Formula; Functional; Remark; Work of separation [J/m²]
MoN(11-20)/Na2Se(110) interface; ML-r²SCAN+rVV10; this method failed a lab check; 1.11
Hf5Si3(10-10)/Ca3SnO(100) interface, coincidence cell 2; ML-r²SCAN+rVV10; this method failed a lab check; 1.92
SrGa4(112)/ZrSi2(021) interface; ML-r²SCAN+rVV10; this method failed a lab check; 1.71
Nb2GaC(10-10)/CaS(100) interface; ML-r²SCAN+rVV10; this method failed a lab check; 0.63
P-3m1 MgCl2(0001) on P63/mmc LaAgO2(11-20); ML-r²SCAN+rVV10; this method failed a lab check; 0.24
HfSiS(001)/BaMoO4(001) interface; ML-r²SCAN+rVV10; this method failed a lab check; 0.54
YScO3(100)/Cr(110) interface; ML-r²SCAN+rVV10; this method failed a lab check; 2.60
WN(0001)/K(111) interface; ML-r²SCAN+rVV10; this method failed a lab check; 1.95
Fm-3m Rh(100) on P63/mmc CaIn2P2(0001), fit 2; ML-r²SCAN+rVV10; this method failed a lab check; 3.31
R-3m Ge4As2Te7(0001) on Pca21 ZrO2(100); ML-r²SCAN+rVV10; this method failed a lab check; 0.35
P-3m1 SrZn2As2(0001) on R-3m KNdS2(0001); ML-r²SCAN+rVV10; this method failed a lab check; 0.26
Fm-3m TiN(100) on P6/mmm HfB2(0001); ML-r²SCAN+rVV10; this method failed a lab check; 3.05